Surrogate-model predictions

estimated r2SCAN+rVV10 predicts that Cmcm CaAg(010) on P63/mmc GaS(0001) (remark: this method failed a lab check: work of separation) has a W_sep of 0.74 J/m².